# Output of a DFT surrogate for real and hypothetical materials (not simulated directly)

At the ML-r2SCAN+rVV10 with HSE06 band edges level, Vac_Te in CdSiAg₆Ge₂Te₁₀ (P1) (remark: further charges may be stable) shows an E(0/-) - E_VBM of 0.66 eV.
According to ML-r2SCAN+rVV10, Cr₃C₂ (001) (Pnma) on GaAs (111)A (F4̄3m), coincidence cell 2 (remark: this method failed a lab check) has a work per unit area to separate the interface into two free surfaces of 2.55 J m⁻².
According to ML-r2SCAN+rVV10, RhPdBi₄ intermetallic (P2₁/c) has a plasma energy of 3.51 eV.
According to ML-r²SCAN, amorphous Al59Si31Ti10 oxide (remark: a learned potential made the glass) has an estimated E_gap (incl. tail states) of 3.16 eV.
At the ML-r2SCAN+rVV10 with HSE06 band edges level, the ML PtSe₂/IrTe₂ interface (remark: this method failed a lab check) shows an n-SBH of 0.81 eV.
According to ML-r²SCAN, Ru in Al at 700 K has a free energy change per solute atom on segregation from the bulk to grain boundaries of -0.48 eV.
At the ML-r²SCAN level, glassy silicon calcium niobium oxynitride (Si₀.₅₇Ca₀.₃₅Nb₀.₀₈O₀.₇₇₆N₀.₆₁) (remark: a learned potential made the glass) shows an ε(0) of 11.0.
According to ML-r²SCAN, Vac_B× in NbGa₃B₂ (niobium gallium boride) (P3̄m1) (B-rich regime) has an energy of formation of 0.74 eV.